formula & symmetry & case & functional & remark & result \\
\hline
RbK2TlI4 & P2/m & (111) surface & ML-r²SCAN & - & ionization potential 5.6 eV \\
orthorhombic niobium diarsenide & Pnma, No. 62 & - & ML-r²SCAN & - & mean linear thermal expansion at 300 K 9 ppm/K \\
PbMg15Te16 & I-43m & interstitial Pd & an ML model of the study of a defect (r2SCAN, against HSE06's band edges) & further charges may be stable & defect's formation energy in mid-gap, under the growth that favours it 1.4 eV \\
fcc cobalt & - & copper dissolved at low concentration & ML-r²SCAN & - & heat of solution from its element 0.5 eV \\
interface of In0.25Al0.75N with CdO on a (0001) GaN substrate & - & - & ML-HSE06+SOC & this method failed a lab check & electron barrier from the first layer into the second -1.5 eV \\
PdCoO2(0001)/monoclinic HfO2(111) interface & - & - & ML-r2SCAN+rVV10 & this method failed a lab check & work of separation 2.3 J/m² \\
trigonal Ti6CY2 & P-31m, No. 162 & - & ML-r²SCAN & - & shear modulus 39 GPa \\
trigonal MgZn2P2 & P-3m1, No. 164 & zinc on the magnesium site & ML-DD-RSH-CAM & further charges may be stable & transition level above valence band (+1/0) 0.0 eV \\
rhombohedral Sc3CrO6 & R-3, No. 148 & bismuth on the chromium site & ML-HSE06 & further charges may be stable & transition level above valence band (0/-1) 3.7 eV \\
triclinic C14H6N2O4 & P-1, No. 2 & - & ML-r2SCAN+rVV10 & without LO-TO splitting & highest zone-center phonon 3189 cm-1 \\
amorphous As56Al44 oxynitride with 40% N & - & - & ML-HSE06 & a learned potential made the glass & predicted gap with tail states 3.5 eV \\
tetragonal BaPr2PtO5 & P4/mbm, No. 127 & - & ML-r²SCAN & - & electron effective mass 0.9 m_e \\
rhombohedral InSbTe & R-3m, No. 166 & - & ML-r2SCAN+rVV10 & - & shear modulus 14 GPa \\
Ca3Mg7Zn4 & C2/m & (10-1) surface & ML-r²SCAN & - & surface energy 0.8 J/m2 \\
cubic Co8CSe8 & Fm-3m, No. 225 & - & ML-HSE06 & - & predicted band gap 0.0 eV \\
amorphous SiO2–HfO2 dielectric stack incorporating a layer of Ce–Rb–O with cation fractions of 75% Ce and 25% Rb & - & - & ML-r²SCAN & a learned potential made the glass; this method failed a lab check; the HfO2 is largely crystalline & threshold shift -0.74 V \\
interface of Zn0.25Cd0.75Se with Hg0.1875Cd0.5Mg0.3125Se on a (001) Zn0.375Cd0.625Se substrate & - & - & ML-HSE06+SOC & this method failed a lab check & hole barrier from the first layer into the second 0.1 eV \\
interface of La0.5Bi0.5ScO3 with NaTaO3 on a (001) Ba0.5Sr0.5TiO3 substrate & - & - & an ML model of a dielectric-dependent hybrid+SOC & this method failed a lab check & electron barrier from the first layer into the second -0.5 eV \\
amorphous Be0.8Ta0.2O1.11N0.12 on a Ga2AsP substrate & - & - & ML-r2SCAN with hybrid band edges & a learned potential made the glass; this method failed a lab check & electron barrier 1.6 eV \\
tetragonal Mn2BeAs2(110) surface & P42/nmc, No. 137 & - & an ML model of the study of adsorption in HSE06+D4 (starting from r2SCAN+rVV10's structures) & - & adsorption energy of S by HSE06+D4 -1.0 eV \\
Sc3In on GaP(110) & - & - & ML-r²SCAN & - & interface energy -1.5 J/m² \\
monoclinic Al5GaAg4Se3S7(111) surface & P21/c, No. 14 & - & ML-r²SCAN & - & ionization potential 5.7 eV \\
monolayer ZrNCl on Nb(110) & - & - & ML-r2SCAN+rVV10 & - & unrelaxed work of separation 0.8 J/m² \\
CdIn4Sb4S & R3m & (11-20) surface & ML-RPBE & - & adsorption energy of H by RPBE 0.6 eV \\
cubic Hf3Si3Pt6Rh11(111) surface & F-43m, No. 216 & - & an ML model of the study of adsorption in HSE06+D4 (starting from r2SCAN's structures) & - & adsorption energy of F by HSE06+D4 -1.2 eV \\
Ag with O in solid solution (550 K) & - & - & ML-r²SCAN & - & free energy of segregation to grain boundaries -0.4 eV \\
hexagonal Cs6CaHfTh3F24 & P-62m, No. 189 & - & ML-r²SCAN & - & hole mass 26 m_e \\
Cu2MgSiS4(010) with a CaO2(001) overlayer & - & - & ML-r2SCAN+rVV10 with HSE06 band edges & - & valence offset (film less substrate) -0.9 eV \\
Os on InAlAs2(110) & - & - & ML-r²SCAN & - & interface energy 1.8 J/m² \\
Ca6Cr2Ni3F25 & Cc & - & ML-r2SCAN+U & - & formation energy -3.4 eV/atom \\
face-centered cubic silver & - & strontium dissolved at low concentration & ML-r²SCAN & - & heat of solution from its element 0.2 eV \\
orthorhombic KBiTi2O6(010) surface & Pma2, No. 28 & - & ML-r²SCAN & - & surface energy 0.8 J/m2 \\